# Values estimated by a neural network for real and hypothetical materials (not calculations)

ML-r2SCAN gives SrCuZnAl in #160 a Young's modulus (Y) of 77 GPa.